Machine-learning estimates, not calculations

Crystal, Method, Separation work [J/m²]
tetragonal Mo₂N(101)/cubic TiRu(110), ML-r²SCAN+rVV10, 4.66